Rough figures, taken from calculations and perturbed at random

{"formula": "beta-Si₃N₄", "case": "titanium replacing silicon next to a nitrogen vacancy", "xc": "approximate HSE06 hybrid DFT", "trap level E_t − E_v (3+/+) [eV]": 0.4}
{"formula": "baddeleyite (ZrO₂)", "case": "carbon replacing oxygen next to gallium replacing zirconium", "xc": "approximate HSE06 hybrid DFT", "trap level E_t − E_v (3+/2+) [eV]": 3.23}
{"formula": "zinc blende GaAs", "case": "gallium-on-arsenic antisite next to an arsenic vacancy", "xc": "approximate HSE06 hybrid DFT", "remark": "Ga_As–v_As(-3) can rearrange into a lower defect; Ga_As–v_As can rearrange into a lower defect", "trap level E_t − E_v (-/3-) [eV]": 1.31}
{"formula": "HfZrO4", "sg": "Pc", "case": "La on Zr's site next to N on O's site, an ordered alloy", "xc": "approximate HSE06 hybrid DFT", "trap level E_t − E_v (0/2-) [eV]": 2.69}
{"formula": "rutile GeO₂", "sg": "P4₂/mnm", "case": "nitrogen replacing oxygen next to nitrogen replacing oxygen", "xc": "approximate HSE06 hybrid DFT", "trap level E_t − E_v (-/2-) [eV]": 2.72}
{"formula": "B1 MgO", "case": "sodium replacing magnesium next to titanium replacing magnesium", "xc": "approximate HSE06 hybrid DFT", "trap level E_t − E_v (+/0) [eV]": 3.72}
{"formula": "monoclinic HfO2", "sg": "P21/c", "case": "In on Hf's site next to Y on Hf's site", "xc": "approximate HSE06 hybrid DFT", "remark": "the host may rearrange around In_Hf–Y_Hf(0)", "trap level E_t − E_v (0/2-) [eV]": 0.96}
{"formula": "beta-Ga₂O₃", "sg": "C2/m", "case": "hafnium replacing gallium next to a gallium vacancy", "xc": "approximate HSE06 hybrid DFT", "remark": "Hf_Ga–v_Ga can rearrange into a lower defect", "trap level E_t − E_v (0/2-) [eV]": 1.46}
{"formula": "alpha-Al₂O₃", "case": "chlorine replacing oxygen next to zirconium replacing aluminum", "xc": "approximate HSE06 hybrid DFT", "trap level E_t − E_v (2+/+) [eV]": 5.2}
{"formula": "cubic Y2O3", "sg": "Ia-3", "case": "Ca on Y's site next to Ge on Y's site", "xc": "approximate HSE06 hybrid DFT", "trap level E_t − E_v (2+/+) [eV]": 0.57}
{"formula": "B3 AlAs", "case": "beryllium replacing aluminum next to an arsenic vacancy", "xc": "approximate HSE06 hybrid DFT", "remark": "the host may rearrange around Be_Al–v_As(-2)", "trap level E_t − E_v (-/2-) [eV]": 2.43}
{"formula": "C", "sg": "Fd-3m", "case": "As on C's site next to S on C's site", "xc": "approximate HSE06 hybrid DFT", "remark": "As_C–S_C(+1) has rearranged away from the named sites; the host may rearrange around As_C–S_C(+1)", "trap level E_t − E_v (2+/+) [eV]": 1.69}
{"formula": "4H-SiC", "sg": "P63mc", "case": "interstitial H next to interstitial H", "xc": "approximate HSE06 hybrid DFT", "trap level E_t − E_v (0/2-) [eV]": 2.6}